Estimates, from a fitted model

<!-- cubic Fe4HoAs12 (Im-3) ML-estimated lattice constant a: 0.812 nm -->